Approximate values from a learned model for possibly hypothetical materials

| crystal | space group | theory | remark | result |
|---|---|---|---|---|
| Sn$_{5}$Ge$_{8}$ | C2/c, #15 | ML-HSE06 | - | E$_{f}$ 0.06 eV/atom |
| In$_{0.1875}$Al$_{0.1875}$Ga$_{0.625}$As–In$_{0.3125}$Ga$_{0.6875}$As$_{0.6875}$Sb$_{0.3125}$ heterointerface, coherently strained to (001)-oriented CdS$_{0.125}$Se$_{0.875}$ | - | ML-HSE06 + SOC | this method failed a lab check | band offset VBM(first layer) − VBM(second layer) -0.24 eV |
| Cu$_{2}$CoSnO$_{5}$ | C2/m, #12 | ML-HSE06 | - | high-frequency dielectric constant 4.32 |
| V$_{3}$Cr$_{8}$Te$_{8}$Se$_{6}$ | P$\bar{6}$2m, #189 | ML-r2SCAN+D4 | - | shear modulus 32.0 GPa |